Machine-learning estimates, not calculations

{"formula": "HfSiO4", "sg": "I41/amd", "case": "C_O-Zn_Hf complex", "xc": "estimated HSE06", "binding energy of the complex formed via C_O(+6) + Zn_Hf(-2) → C_O–Zn_Hf(+4) [eV]": 4.5}
{"formula": "α-Al2O3", "sg": "R-3c", "case": "Zn_Al-F_i pair", "xc": "estimated HSE06", "fixed-charge binding energy (q = +1) [eV]": 0.46}
{"formula": "rutile TiO2", "sg": "P42/mnm", "case": "C on Ti's site next to Si on Ti's site", "xc": "ML-estimated HSE06", "binding energy (attraction positive) for C_Ti(+2) + Si_Ti(+1) → C_Ti–Si_Ti(+3) [eV]": 0.61}
{"formula": "Ga2O3", "case": "Sb on interstitial sites, q = -1, β-phase", "xc": "estimated r2SCAN", "migration barrier [eV]": 0.47}
{"formula": "3C-SiC", "case": "nearest-neighbour configuration of Se on the Si sublattice and the Si vacancy", "xc": "ML-HSE06", "remark": "shallow levels aren't counted", "E(+1/0) − E_VBM [eV]": 1.55}
{"formula": "alpha-quartz SiO2", "sg": "P3221", "case": "complex of a C atom at an interstitial site and interstitial K", "xc": "ML-predicted HSE06", "binding energy (positive if they attract) (C_i(0) + K_i(+1) → C_i–K_i(+1)) [eV]": 0.68}
{"formula": "silicon", "case": "complex of N in place of one Si atom and a Pd_Si substitution", "xc": "surrogate HSE06", "binding energy for all-neutral constituents [eV]": 1.55}
{"formula": "baddeleyite-type HfO2", "case": "V_Hf-N_i complex", "xc": "ML-estimated HSE06", "remark": "shallow levels aren't counted", "-3/-5 level below the conduction band minimum [eV]": 1.44}
{"formula": "zinc-blende GaP", "case": "Co atom at an interstitial site, q = +1", "xc": "ML-r2SCAN", "rate-limiting migration barrier [eV]": 0.66}
{"formula": "cubic ZnSe", "case": "C in place of one Se atom paired with a Ti_Zn substitution", "xc": "ML-estimated HSE06", "binding energy (positive if they attract) (C_Se(-1) + Ti_Zn(+1) → C_Se–Ti_Zn(0)) [eV]": 1.93}
{"formula": "CaF2", "sg": "Fm-3m", "case": "Cl_F-F_Ca complex", "xc": "ML-estimated HSE06", "remark": "shallow levels aren't counted", "-3/-5 charge-state transition energy above the VBM [eV]": 8.44}
{"formula": "alpha-quartz GeO2", "sg": "P3121", "case": "complex of substitutional fluorine on the oxygen sublattice and zinc replacing a germanium atom", "xc": "ML-estimated HSE06", "binding energy with pair and constituents neutral [eV]": 4.78}
{"formula": "wurtzite GaN", "sg": "P63mc", "case": "Ca_Ga-Cu_Ga pair", "xc": "ML-estimated HSE06", "stabilization energy of the pair in Ca_Ga(-1) + Cu_Ga(-1) → Ca_Ga–Cu_Ga(-2) [eV]": -0.19}
{"formula": "cubic BN", "case": "K interstitial with charge +1", "xc": "ML-predicted HSE06", "migration barrier [eV]": 1.71}
{"formula": "monoclinic ZrO2", "case": "As on O's site next to Ti on Zr's site", "xc": "ML-predicted HSE06", "pair binding energy at total charge -2 [eV]": 0.22}
{"formula": "wurtzite AlN", "sg": "P63mc", "case": "As substituting for N paired with substitutional Sn on the Al sublattice", "xc": "ML-estimated HSE06", "binding energy with pair and constituents neutral [eV]": 0.58}